# ML estimates for possibly hypothetical materials (not simulated directly)

| Compound | Space group | Theory | Remark | Result |
|---|---|---|---|---|
| SrSnO3/Na0.5K0.5TaO3 heterostructure on SrTiO3(001) | - | an ML model of a dielectric-dependent hybrid with spin–orbit coupling | this method failed a lab check | barrier height for holes going from SrSnO3 to K0.5Na0.5TaO3 -0.39 eV |
| potassium magnesium hydride K3Mg2H7 | I4/mmm, tetragonal | ML-r2SCAN meta-GGA | - | shear modulus G 22.3 GPa |